Values estimated by a neural network for materials that may not exist:

Task: estimate the ML-r2SCAN result for Y3Ru2Ga3 (Cmcm).
Answer: width of the hyperbolic region 0.000 eV

Task: estimate the ML-r2SCAN result for Ba3Mg2In7 (R-3m).
Answer: width of the hyperbolic region 0.000 eV

Q: What does ML-r2SCAN give for SrLi2AgSb2 (P-3m1)?
A: The width of the hyperbolic region is 0.028 eV.

Task: estimate the ML-r2SCAN result for HfZrMoPt (P4mm).
Answer: width of the hyperbolic region 0.000 eV

Task: estimate the ML-r2SCAN+rVV10 result for Ba3Fe2As4 (C2/m).
Answer: width of the hyperbolic region 0.000 eV

Task: estimate the ML-r2SCAN result for YPdZn2Ga (Imm2).
Answer: width of the hyperbolic region 0.000 eV

Task: estimate the ML-r2SCAN result for Sc5RhAg4 (P4/mmm).
Answer: width of the hyperbolic region 0.000 eV

Task: estimate the ML-r2SCAN result for ZrGa6Ge (Cmmm).
Answer: width of the hyperbolic region 0.000 eV

Task: estimate the ML-r2SCAN result for CaNiAlBi2 (I-4m2).
Answer: width of the hyperbolic region 0.000 eV

Task: estimate the ML-r2SCAN result for LiPt2P (Cmcm).
Answer: width of the hyperbolic region 0.000 eV

Task: estimate the ML-r2SCAN result for TiAu8Bi2 (Immm).
Answer: width of the hyperbolic region 0.000 eV

Task: estimate the ML-r2SCAN result for Zr6CY5 (Cmmm).
Answer: width of the hyperbolic region 0.000 eV

Q: What does ML-r2SCAN give for ScNb6Fe3Rh2 (Pca21)?
A: The width of the hyperbolic region is 0.000 eV.

Task: estimate the ML-r2SCAN result for SnTe6Pd3 (Pnna).
Answer: width of the hyperbolic region 0.000 eV

Q: What does ML-r2SCAN give for Pd2Pt5P2 (P-1)?
A: The width of the hyperbolic region is 0.000 eV.

Task: estimate the ML-r2SCAN result for CeZr3N4 (P63/mmc).
Answer: width of the hyperbolic region 0.000 eV

Task: estimate the ML-r2SCAN result for Li17La2Ag5Sn10 (P4/mmm).
Answer: width of the hyperbolic region 0.000 eV

Task: estimate the ML-r2SCAN result for BaAgAu2In (I-4m2).
Answer: width of the hyperbolic region 0.000 eV

Q: What does ML-r2SCAN give for Sc4Ag3Au2 (C2/m)?
A: The width of the hyperbolic region is 0.000 eV.

Task: estimate the ML-r2SCAN result for Al2WRh5Mn2 (P4/mbm).
Answer: width of the hyperbolic region 0.000 eV

Task: estimate the ML-r2SCAN+rVV10 result for LuCrB (P4/nmm).
Answer: width of the hyperbolic region 0.000 eV

Task: estimate the ML-r2SCAN result for Au7NiMg2 (I4/mmm).
Answer: width of the hyperbolic region 0.000 eV

Task: estimate the ML-r2SCAN result for Nb2Sb (Pnma).
Answer: width of the hyperbolic region 0.000 eV

Q: What does ML-r2SCAN give for CuMnS2 (C2/m)?
A: The width of the hyperbolic region is 0.000 eV.

Q: What does ML-r2SCAN+rVV10 give for SrHfZnAs3 (R-3m)?
A: The width of the hyperbolic region is 0.000 eV.

Task: estimate the ML-r2SCAN result for Ta2Pd9Co (P4/mmm).
Answer: width of the hyperbolic region 0.000 eV

Task: estimate the ML-r2SCAN result for Os3PtAl4 (P4/mmm).
Answer: width of the hyperbolic region 0.000 eV

Q: What does ML-r2SCAN+rVV10 give for La6Co2Rh (P-31m)?
A: The width of the hyperbolic region is 0.000 eV.

Q: What does ML-r2SCAN give for LaY3Mg3Sc9 (Cmcm)?
A: The width of the hyperbolic region is 0.000 eV.

Task: estimate the ML-r2SCAN result for NiPdAu3O3 (Imm2).
Answer: width of the hyperbolic region 0.145 eV

Task: estimate the ML-r2SCAN result for LaNiPtGe2 (P4/nmm).
Answer: width of the hyperbolic region 0.000 eV

Q: What does ML-r2SCAN give for Pd6Pt2In (C2/m)?
A: The width of the hyperbolic region is 0.000 eV.